Estimates, from a fitted model

# ML-estimated volume per atom [Å³]
Ba2ErMoO6: 14.60
GeRh6Sn4: 16.63
LaTeP2H4O8: 13.13
Ag3NbSI2O6: 18.85
PdBiLaS4: 22.9
BaAg2N2: 17.55
Sn0.24Pb0.76Se: 28.4
Bi2SrS4: 25.7
Ba3Te6PBiO19: 16.46
Hf2KAs3O12: 15.68
Ti6TbBa7B3O25: 13.42
Fe4Cd5Dy5Si6N12: 13.46
Cs3La1.75Sb0.25Br9: 38.6
HgRb2As2Br2O12: 16.65
LuRu3N (Pm-3m): 13.64
SrNd: 43.7
Hg6Tb3K9Te4Br22: 34.0
K3TmSiGe2O9: 15.36
Ta8La5Rb3K3O35: 15.19
BiVCl8: 27.6
RbSbSO4H2: 15.07
Na3Ca3BSb4: 28.5
MnSiNi3Se3S3: 18.45
HRuAu: 11.02
Ru3Ta3Se11: 20.5
Zn2Ag4K2Se5 (P42/mnm): 24.5
AuP2Rh2 (Fddd): 14.99
NbNI: 21.4
SnSb0.05As0.95: 24.4
MnCaH4ClO6: 10.93
AgCa0.2Sr0.8H4NF4: 11.11
Ba2LiO2Cu2Se2: 18.38